1. Ga2AsSb(001) contacted by Zr2Ga: ML-r²SCAN interface energy -0.08 J/m²